VNiBe2 (Fm-3m) by ML-r2SCAN -> plasma frequency 4.2 eV
La₃Y₂Hg₁₃Bi₂Rh₂ (R3m) by ML-r2SCAN -> plasma frequency 2.4 eV
Ir₂FeSi₃ (Fmmm) by ML-r2SCAN -> plasma frequency 3.3 eV
Ca₂AgIn (Fm3̄m) by ML-r2SCAN -> plasma frequency 5.2 eV
In₂MnCu (Fm3̄m) by ML-r2SCAN -> plasma frequency 6.5 eV
LaCrFeNi₆P₆ (I4̄m2) by ML-r²SCAN+rVV10 -> plasma frequency 2.3 eV
Y3In7Ni9Pt4 (R3m) by ML-r2SCAN -> plasma frequency 3.0 eV
Co₃AlC (Cmcm) by ML-r2SCAN -> plasma frequency 2.6 eV